These calculated values have been blurred a little, so none is exact

approximate HSE06 run on m-HfO2, complex of Si at a Hf site and Ti replacing a Hf atom finished: binding energy (positive if they attract) (Si_Hf(0) + Ti_Hf(-1) → Si_Hf–Ti_Hf(-1)) = 0.59 eV